Neural-network predictions for materials that may not exist (not first-principles results).

Calculations on diffusion of interstitial Bi in BiCuCr$_{2}$O$_{8}$ (I-4m2, No. 119) (ion charge: 3, path: the easiest) with ML-r2SCAN+U on a learned potential's paths yield a migration barrier of 0.84 eV.
Calculations on vacancy-mediated H self-diffusion in C$_{13}$H$_{9}$NO$_{3}$ (P-1, No. 2) (ion charge: 2, path: the easiest) with ML-HSE06 on a learned potential's paths yield a migration barrier of 0.77 eV.
With ML-r2SCAN on a learned potential's paths, we obtain for vacancy-mediated Bi self-diffusion in Ti$_{3}$Bi$_{3}$O (Fd-3m, No. 227) (path: the easiest) a migration barrier of 0.61 eV.
Calculations on vacancy-mediated Ga self-diffusion in Ga$_{4}$Si$_{3}$C$_{5}$ (C2/c, No. 15) (ion charge: 3, path: the easiest) with ML-r2SCAN on a learned potential's paths yield a migration barrier of 1.45 eV.
Calculations on vacancy-mediated Mg self-diffusion in zincblende magnesium sulfide (ion charge: 2, path: the easiest) with ML-r2SCAN+rVV10 on a learned potential's paths yield a migration barrier of 0.83 eV.
With ML-r2SCAN on a learned potential's paths, we obtain for vacancy-mediated O self-diffusion in hafnium oxide (Fm-3m, No. 225) (ion charge: -2, path: the easiest) a migration barrier of 0.62 eV.
Calculations on vacancy-mediated Zn self-diffusion in MgZnS$_{2}$ (Pca2$_{1}$, No. 29) (ion charge: 3, path: the easiest) with ML-HSE06 on a learned potential's paths yield a migration barrier of 0.96 eV.
Calculations on Se migration by the vacancy mechanism in Se (P3121) (path: the easiest) with ML-r2SCAN+rVV10 on a learned potential's paths yield a migration barrier of 0.56 eV.